Surrogate-model predictions

We ran ML-r2SCAN+rVV10 on Pm-3m FeCo(110) on P4132 Nb3Al2C(110) and found that its work of separation is 3.79 J/m². We ran ML-r2SCAN+rVV10 on the rhombohedral As(0001)/fcc Al(111) interface and found that its work of separation is 0.63 J/m². We ran ML-r2SCAN+rVV10 on I4/mcm TiSb2(110) on I41md NbP(001) and found that its work of separation is 2.97 J/m². When the orthorhombic HfSi(001)/rhombohedral CuInO2(01-12) interface is calculated with ML-r2SCAN+rVV10 (remark: this method failed a lab check: work of separation), the work of separation is 1.69 J/m².